compound, space group, functional, static dielectric constant
Al1 Ga1 Mg1 O4, Pnma, ML-r2SCAN, 11.0
ordered Sc2Se2.25S0.75, P-1, ML-r2SCAN and r2SCAN+rVV10, 21.7
Co3 O4, I41/amd, "ML-r2SCAN, with HSE06's ε∞", 9.6
Ho1 Na1 O8 P2 Rb2, P-3m1, ML-r2SCAN, 8.7